Estimates, from a fitted model

The ML-estimated thermionic work function characteristic of CrAsTeSe2 is 4.89 electronvolts.
The ML-estimated polycrystalline bulk modulus characteristic of In0.539Nb3Te3.25Ge0.75 is 31.8 GPa.